Estimates, from a fitted model

# ML-estimated band gap [eV]; ML-estimated average volume per atom [Å³]
As0.97Ge0.03 = 0.9, 23.2
FePb3S12V3 = 0.9, 22.0
Cu0.06Na1.94O = 2.6, 14.55
CoSb2.1P0.9 = 0.28, 20.2
GaSb0.19As0.81 = 1.0, 23.7
Cu5V1.94As0.06O10 (space group P2_1/c) = 2.0, 11.58
BeAg2GeSe4 = 2.0, 22.6
GeSbTe3 = 0.43, 31.3